{"formula": "Th₂NiSi₄Te₂", "sg": "I4/mmm", "case": "(001) facet", "xc": "ML-r2SCAN", "surface energy per unit area [J m⁻²]": 0.06}
{"formula": "TbFeAl₂", "sg": "Cmcm", "case": "(010) facet", "xc": "ML-r2SCAN", "surface energy per unit area [J m⁻²]": 1.27}
{"formula": "Sc2Fe5SiB2", "sg": "Pbam", "case": "(201) surface", "xc": "ML-r2SCAN", "surface energy per unit area [J m⁻²]": 2.23}
{"formula": "Ge7Ag", "sg": "I4/mmm", "case": "(116) surface", "xc": "ML-r2SCAN", "surface energy per unit area [J m⁻²]": 0.78}
{"formula": "C₁₆H₁₈N₂Zn", "sg": "P1̄", "case": "(013̄) facet", "xc": "ML-r²SCAN+rVV10", "surface energy per unit area [J m⁻²]": 0.11}
{"formula": "Cs₃AgO₂", "sg": "Pnnm", "case": "(011) facet", "xc": "ML-r²SCAN+rVV10", "surface energy per unit area [J m⁻²]": 0.33}
{"formula": "MnFeV2O6", "sg": "P1", "case": "(001) surface", "xc": "ML-r²SCAN+U", "surface energy per unit area [J m⁻²]": 0.99}
{"formula": "Sr₂PtIn", "sg": "Amm2", "case": "(100) facet", "xc": "ML-r2SCAN", "surface energy per unit area [J m⁻²]": 0.54}
{"formula": "AgLaAl4Se8", "sg": "C2", "case": "(021) surface", "xc": "ML-r2SCAN", "surface energy per unit area [J m⁻²]": 0.46}
{"formula": "BeVO3", "sg": "P-1", "case": "(110) surface", "xc": "ML-r2SCAN", "surface energy per unit area [J m⁻²]": 0.90}
{"formula": "MnFe3Al4", "sg": "P4/mmm", "case": "(113) surface", "xc": "ML-r2SCAN", "surface energy per unit area [J m⁻²]": 1.93}
{"formula": "TiV₂Ag", "sg": "P4/nmm", "case": "(110) facet", "xc": "ML-r2SCAN", "surface energy per unit area [J m⁻²]": 1.85}
{"formula": "NaAlSi3O8", "sg": "P-1", "case": "(10-1) surface", "xc": "ML-r2SCAN", "surface energy per unit area [J m⁻²]": 1.27}
{"formula": "Na₅ReO₆", "sg": "C2/m", "case": "(110) facet", "xc": "ML-r²SCAN+rVV10", "surface energy per unit area [J m⁻²]": 0.86}
{"formula": "KAlAs₂S₅", "sg": "R3m", "case": "(112̄0) facet", "xc": "ML-r2SCAN", "surface energy per unit area [J m⁻²]": 0.30}
{"formula": "TaGa", "sg": "P4/mmm", "case": "(110) facet", "xc": "ML-r2SCAN", "surface energy per unit area [J m⁻²]": 1.74}